This document contains no calculations or measurements, only machine-learned estimates of what each named method would give. Some random noise has been added.

We report the ML-r2SCAN work of separation (relaxed, with the impurity staying on whichever surface gives the lower energy) for ζ-Fe2N-type Mo2C(111) coated with TiN(001), with 4.8 atoms/nm² of B at the boundary (remark: not checked against measurements) as about 1.74 J/m².
What does ML-r2SCAN+rVV10 give for the work of separation (relaxed separated slabs minus the joined interface, per unit area, with the impurity on its preferred side) of an overlayer of Pb(111) on Al-ended Ti2AlC(0001) (211 MAX structure) with C at an areal density of 11.0 nm^-2 at the buried interface (remark: this method has passed no lab check, and failed one on pairs that react)? 0.49 J/m2.
Density functional theory with ML-r2SCAN+rVV10 puts the relaxed work of separation (cost per unit area of detaching the film, with the impurity on the more favourable face) for the interface between Pt(111) and spinel-type MgGa2O4(001) containing O at 0.86 monolayer coverage (remark: this method failed a lab check: a work of adhesion's change between two substrates) at 0.55 J/m2.
The entry for the Sn(100)/Fe2P-type Pd2Si(10-11) stack with 6.3e14 Cl atoms per square centimetre between the layers (remark: not checked against measurements) records the ML-r2SCAN work of separation as about 0.5 J/m2.
The predicted relaxed work of separation (cost per unit area of detaching the film, with the impurity on the more favourable face) for Na(110) bonded to TaN(001) (rock salt structure) with 13.0 atoms/nm² of S in between (remark: this method has passed no lab check, and failed one on pairs that react), using ML-r2SCAN+rVV10, is 1.25 J/m2.
Applied to Rh(001) on SiO2(0001) (quartz structure) with 2/3 ML of H where the two meet (remark: not checked against measurements), ML-r2SCAN gives the work of separation (relaxed, with the impurity staying on whichever surface gives the lower energy) as 0.12 J/m2.
For Ag(111) bonded to NiSi2(111) (fluorite structure) with 4.0 atoms/nm² of S in between (remark: this method has passed no lab check, and failed one on pairs that react), the ML-r2SCAN+rVV10 film-substrate work of separation (including relaxation, with the impurity remaining on the surface where it is more stable) is 1.3 J/m².
System: the TiN(001)-on-HfSi(111) (FeB structure) interface carrying Cr at a coverage of 1/3 ML (remark: not checked against measurements); functional: ML-r2SCAN; relaxed separation energy per unit area: about 1.87 J/m².
Going by ML-r2SCAN, the relaxed work of separation (cost per unit area of detaching the film, with the impurity on the more favourable face) for Cu(111) deposited over F at an areal density of 2.2 nm^-2 on ZrO2(101) (tetragonal zirconia structure) (remark: not checked against measurements) should be 0.7 J/m2.
If you need the relaxed work of separation (cost per unit area of detaching the film, with the impurity on the more favourable face) for Os(0001) in contact with CaF2(111) (fluorite structure) across an interface containing a sheet density of 6.7e14 B atoms per cm² (remark: this method failed a lab check: a work of adhesion's change between two substrates), ML-r2SCAN+rVV10 gives 0.8 J/m2.
If ML-r2SCAN is used for Al(111) in contact with MoO2(010) (tugarinovite structure) across an interface containing a sheet density of 1.2e15 S atoms per cm² (remark: not checked against measurements), the resulting relaxed separation energy per unit area is about 0.4 J/m2.
Applied to the Ag(001)/MoB2(10-14) (rhombohedral MoB2 structure) interface with B at 1.11 monolayer coverage (remark: this method has passed no lab check, and failed one on pairs that react), ML-r2SCAN+rVV10 gives the relaxed film-substrate work of separation as 2.17 J/m².
Within the ML-r2SCAN approximation, the relaxed adhesion energy (work per area to split the interface, minimized over which surface keeps the impurity) for the interface between Mo(110) and berlinite-type AlPO4(10-12) containing 8.9e14 atoms/cm² of Al (remark: not checked against measurements) takes the value about 1.20 J/m².
This section concerns a film of Ni(111) on orthorhombic perovskite-type LaInO3(100) with 2.1e14 H atoms per square centimetre at the interface (remark: this method failed a lab check: a work of adhesion's change between two substrates), whose relaxed separation work (lower of the values for leaving the impurity on the film or on the substrate) in ML-r2SCAN+rVV10 is 1.8 J/m².
The ML-r2SCAN functional places the relaxed separation work (lower of the values for leaving the impurity on the film or on the substrate) for the Bi(0001)/Sc2O3(110) (bixbyite structure) boundary decorated with an amount of F equivalent to 1 ML (remark: not checked against measurements) at about 1.1 J/m2.
In this work, the separation energy per unit area (after relaxation, impurity kept on the side that minimizes the energy) for an overlayer of Pt(001) on RuO2(100) (rutile structure) with O at 0.73 monolayer coverage at the buried interface (remark: this method has passed no lab check, and failed one on pairs that react) at the ML-r2SCAN+rVV10 level is about 1.9 J/m².
Property: work of separation (relaxed, with the impurity staying on whichever surface gives the lower energy); system: the Pt(111)/B-ended aluminium diboride-type TiB2(0001) boundary decorated with S impurities at 3.6e14 cm⁻² (remark: this method has passed no lab check, and failed one on pairs that react); ML-r2SCAN+rVV10 value: 2.5 J/m2.
System: In(101) on Mn5Si3-type Ti5Si3(10-10) with Mn at 1/4 monolayer coverage between them (remark: not checked against measurements); functional: ML-r2SCAN; impurity-modified work of separation: 1.95 J/m2.
